# Values estimated by a neural network for materials that may not exist (not simulated directly)

Crystal & Symmetry & Case & Theory & Result \\
\hline
ZnRu2Ge2 & I4/mmm & (101) surface & an ML model of the study of adsorption in HSE06 (starting from r2SCAN+rVV10's structures) & adsorption energy of CO by HSE06 -2.05 eV \\
Ag$_{2}$CrS$_{2}$Cl(10$\bar{1}$2) slab & P$\bar{3}$m1, No. 164 & - & ML-RPBE & adsorption energy of H by RPBE 0.69 eV \\
Ba$_{2}$TiGa(0001) slab & R3m, No. 160 & - & ML-RPBE & adsorption energy of H by RPBE -0.49 eV \\
Ti$_{6}$PdSn$_{2}$(31$\bar{4}$0) slab & P$\bar{6}$2m, No. 189 & - & ML-RPBE & adsorption energy of H by RPBE -1.06 eV \\